Estimates, from a fitted model

For each compound: ML-estimated band gap [eV]; ML-estimated highest optical phonon frequency [wavenumbers]; ML-estimated formation enthalpy [eV per atom]
Mg3P50N0.4C7.6: 1.7 1137 0.04
Hg0.9Mg0.1S: 1.3 354 -0.37
Imma AgScZrSe4: 1.0 270 -1.37
gallium tantalum niobium selenide GaTa3.6Nb0.4Se8: 0.06 322 -0.89
Y2SeS2: 2.9 294 -2.38
K6Mn0.97Zn0.03S4: 2.5 283 -1.33
Cs2PdBr3.41Cl2.59: 1.6 319 -1.25
Li0.96Tl0.04Br: 6.4 175 -1.76
KLi2Sb0.8As0.2: 1.4 363 -0.66
Gd0.98Ca0.001Eu0.009Tb0.01AlO3: 7.1 744 -3.72
Ge0.1Hg0.9Se: 0.73 238 -0.24
magnesium aluminum zinc sulfide MgAl8Zn3S16: 3.7 469 -1.33
TeS: 1.4 316 0.00
Sr4Ge3S9Cl2: 2.9 454 -1.57
scandium silver selenide ScAgSe2: 1.3 246 -1.24
gadolinium aluminum cobalt oxide GdAl3Co2O8: 3.5 783 -2.93